A fitted model's guesses for known or invented materials (not first-principles results):

At the ML-r2SCAN+U and HSE06 level, Cu2FeCd2TaO9 (space group P2_1/c, No. 14) shows a total intensity of the IR-active modes of 18266 km/mol. According to ML-PBEsol, Ti3Am2Pr4O15 (space group Pnma, No. 62) has a total intensity of the IR-active modes of 31033 km/mol. At the ML-r2SCAN+rVV10 and r2SCAN level, Mg3Te2S (space group Cc, No. 9) shows a total intensity of the IR-active modes of 1902 km/mol. At the ML-r2SCAN level, Cd3Ga2BN3O3 (space group P-1) shows a total intensity of the IR-active modes of 9553 km/mol.